amorphous Sn42In36Hf22 oxide / ML-DFT-r2SCAN (remark: a learned potential made the glass) / total dielectric constant (electronic + ionic): 16.2
melt-quenched amorphous indium zinc germanium oxide (In₀.₆₆Zn₀.₂₆Ge₀.₀₈O₁.₄₁) / ML-DFT-r2SCAN (remark: a learned potential made the glass) / total dielectric constant (electronic + ionic): 15.0
amorphous Si49N40O11 at 2.537 g/cm³ / ML-DFT-r2SCAN (remark: a learned potential made the glass) / total dielectric constant (electronic + ionic): 8.7
melt-quenched amorphous zinc tungsten silicon tin oxide (Zn₀.₅₂W₀.₂₃Si₀.₁₇Sn₀.₀₈O₁.₇₁) / ML-DFT-r2SCAN (remark: a learned potential made the glass) / total dielectric constant (electronic + ionic): 10.9
melt-quenched amorphous La-Hf-O (cation ratio La:Hf = 85:15) / ML-DFT-r2SCAN (remark: a learned potential made the glass) / total dielectric constant (electronic + ionic): 26.0
melt-quenched amorphous Ge-Ga-Zn-O (cation ratio Ge:Ga:Zn = 82:13:5) / ML-DFT-r2SCAN (remark: a learned potential made the glass) / total dielectric constant (electronic + ionic): 6.67
melt-quenched amorphous silicon aluminum germanium calcium oxide (Si₀.₄₅Al₀.₃Ge₀.₁₉Ca₀.₀₆O₁.₇₉) / ML-DFT-r2SCAN (remark: a learned potential made the glass) / total dielectric constant (electronic + ionic): 5.76
melt-quenched amorphous zinc magnesium phosphorus oxide (Zn₀.₇₂Mg₀.₁₈P₀.₁O₁.₁₅) / ML-DFT-r2SCAN (remark: a learned potential made the glass) / total dielectric constant (electronic + ionic): 10.8
amorphous Hf43Al40Si17 oxide / ML-DFT-r2SCAN (remark: a learned potential made the glass) / total dielectric constant (electronic + ionic): 11.8
amorphous Si40In38Zr22 oxide / ML-DFT-r2SCAN (remark: a learned potential made the glass) / total dielectric constant (electronic + ionic): 11.5
melt-quenched amorphous zirconium zinc oxide (Zr₀.₅₉Zn₀.₄₁O₁.₅₉) / ML-DFT-r2SCAN (remark: a learned potential made the glass) / total dielectric constant (electronic + ionic): 20.8
melt-quenched amorphous zinc indium aluminum oxide (Zn₀.₆₂In₀.₂₆Al₀.₁₂O₁.₁₉) / ML-DFT-r2SCAN (remark: a learned potential made the glass) / total dielectric constant (electronic + ionic): 13.0
amorphous Mo62P22Ca14Li2 oxide / ML-DFT-r2SCAN (remark: a learned potential made the glass) / total dielectric constant (electronic + ionic): 10.1
amorphous Se78In12Si10 oxide / ML-DFT-r2SCAN (remark: a learned potential made the glass) / total dielectric constant (electronic + ionic): 9.0
melt-quenched amorphous Zr-Ca-O (cation ratio Zr:Ca = 94:6) / ML-DFT-r2SCAN (remark: a learned potential made the glass) / total dielectric constant (electronic + ionic): 23.5
melt-quenched amorphous SiYAlON (17.6 at.% Si, 16.4 at.% Y, 6 at.% Al, 42 at.% O and 18 at.% N) / ML-DFT-r2SCAN (remark: a learned potential made the glass) / total dielectric constant (electronic + ionic): 12.3
melt-quenched amorphous germanium hafnium indium oxide (Ge₀.₄₅Hf₀.₂₈In₀.₂₇O₁.₈₆₅) / ML-DFT-r2SCAN (remark: a learned potential made the glass) / total dielectric constant (electronic + ionic): 12.7
melt-quenched amorphous Al-Mg-B-O (cation ratio Al:Mg:B = 83:12:5) / ML-DFT-r2SCAN (remark: a learned potential made the glass) / total dielectric constant (electronic + ionic): 8.3
melt-quenched amorphous B-P-O (cation ratio B:P = 82:18) / ML-DFT-r2SCAN (remark: a learned potential made the glass) / total dielectric constant (electronic + ionic): 3.89
amorphous In67Si17Sn16 oxide / ML-DFT-r2SCAN (remark: a learned potential made the glass) / total dielectric constant (electronic + ionic): 13.8
amorphous Si98B2 oxynitride with 10% N / ML-DFT-r2SCAN (remark: a learned potential made the glass) / total dielectric constant (electronic + ionic): 4.16
melt-quenched amorphous IGZO (Zn:Ga:In = 36:33:31) / ML-DFT-r2SCAN (remark: a learned potential made the glass) / total dielectric constant (electronic + ionic): 13.6
melt-quenched amorphous potassium aluminum silicon zirconium oxide (K₀.₃₉Al₀.₃₁Si₀.₂₁Zr₀.₀₉O₁.₂₆) / ML-DFT-r2SCAN (remark: a learned potential made the glass) / total dielectric constant (electronic + ionic): 7.6
melt-quenched amorphous indium magnesium aluminum oxide (In₀.₆₂Mg₀.₃Al₀.₀₈O₁.₃₅) / ML-DFT-r2SCAN (remark: a learned potential made the glass) / total dielectric constant (electronic + ionic): 13.9
melt-quenched amorphous Te-Se-As-Sb (27 at.% Se, 21 at.% As and 16 at.% Sb, balance Te) / ML-DFT-r2SCAN (remark: a learned potential made the glass) / total dielectric constant (electronic + ionic): 26.7
melt-quenched amorphous SiAlON (21.2 at.% Si, 17.3 at.% Al, 48 at.% O and 13.5 at.% N) / ML-DFT-r2SCAN (remark: a learned potential made the glass) / total dielectric constant (electronic + ionic): 6.79
amorphous Ni58Zr42 oxide / ML-DFT-r2SCAN (remark: a learned potential made the glass) / total dielectric constant (electronic + ionic): 18.5
melt-quenched amorphous Sb-Te-S (39 at.% Te and 15 at.% S, balance Sb) / ML-DFT-r2SCAN (remark: a learned potential made the glass) / total dielectric constant (electronic + ionic): 41.3
melt-quenched amorphous calcium hafnium oxide (Ca₀.₅₈Hf₀.₄₂O₁.₄₂) / ML-DFT-r2SCAN (remark: a learned potential made the glass) / total dielectric constant (electronic + ionic): 15.4
amorphous Hf90Si7Al3 oxide / ML-DFT-r2SCAN (remark: a learned potential made the glass) / total dielectric constant (electronic + ionic): 17.5
melt-quenched amorphous Hf-Ca-O (cation ratio Hf:Ca = 76:24) / ML-DFT-r2SCAN (remark: a learned potential made the glass) / total dielectric constant (electronic + ionic): 17.4
melt-quenched amorphous HfYSiON (22.3 at.% Hf, 13.8 at.% Y, 4.5 at.% Si, 29.7 at.% O and 29.7 at.% N) / ML-DFT-r2SCAN (remark: a learned potential made the glass) / total dielectric constant (electronic + ionic): 21.4